Surrogate-model predictions

compound & method & remark & interface separation energy [J/m²] \\
\hline
tetragonal TiSb$_{2}$(101) on top of NaCl-type NdSb(100) & estimated r2SCAN+rVV10 & - & 1.13 \\
ε-Cu$_{15}$Si$_{4}$(110) on top of half-Heusler YPtSb(110) & estimated r2SCAN+rVV10 & this method failed a lab check: work of separation & 2.39 \\
hexagonal Pt$_{2}$Ge(10$\bar{1}$1) on top of orthorhombic NiSi(001) & estimated r2SCAN+rVV10 & - & 3.06 \\
L21 Co$_{2}$MnSn(110) on top of tetragonal Mo$_{5}$Ge$_{3}$(110) & estimated r2SCAN+rVV10 & - & 3.68 \\
oP$_{10}$-CrB$_{4}$(101) on top of B2 YAg(100) & estimated r2SCAN+rVV10 & - & 3.21 \\
orthorhombic SnS(100) on top of cubic KMgF$_{3}$(100) & estimated r2SCAN+rVV10 & - & 0.33 \\
trigonal NiTe$_{2}$(0001) on top of orthorhombic NbB(010) & estimated r2SCAN+rVV10 & - & 2.8 \\
Fm-3m Pd(111) on I4/m Nb21S8(110) & estimated r2SCAN+rVV10 & - & 4.65 \\
trigonal MgO$_{2}$H$_{2}$(0001) on top of hexagonal WSe$_{2}$(0001) & estimated r2SCAN+rVV10 & - & 0.24 \\
hexagonal Dy(10$\bar{1}$1) on top of hexagonal La(0001) & estimated r2SCAN+rVV10 & - & 1.88 \\
orthorhombic CaZrO$_{3}$(010) on top of tetragonal ZrO$_{2}$(001) & estimated r2SCAN+rVV10 & - & 1.81 \\
cubic TmAu(100) on top of monoclinic CoGe(001) & estimated r2SCAN+rVV10 & - & 3.65 \\
cubic YIr$_{2}$(100) on top of cubic LiBr(100) & estimated r2SCAN+rVV10 & this method failed a lab check: work of separation & 0.69 \\
tetragonal Ta$_{3}$B$_{2}$(100) on top of rhombohedral CaGa$_{2}$As$_{2}$(10$\bar{1}$4) & estimated r2SCAN+rVV10 & this method failed a lab check: work of separation & 1.87 \\
orthorhombic SrNbO$_{3}$(010) on top of rhombohedral RbTmO$_{2}$(0001) & estimated r2SCAN+rVV10 & this method failed a lab check: work of separation & 0.32 \\
hexagonal LaGa$_{2}$(0001) on top of fcc Rh(110) & estimated r2SCAN+rVV10 & - & 4.04 \\